A fitted model's guesses for materials that may not exist (not calculations):

ML-r²SCAN run on TiBi4Mn [Ibam] finished: ħω_p = 2.78 eV
ML-r²SCAN run on Ni7 Zn3(111) [Im-3m, No. 229] finished: work function Φ = 4.75 eV
ML-r²SCAN run on Tc1 Ti2(102) [I4/mmm, No. 139] finished: surface energy σ = 2.37 J m⁻²
ML-r²SCAN run on Sc4PdCuGa2 [R-3m] finished: modulus of rigidity (G) = 44.1 GPa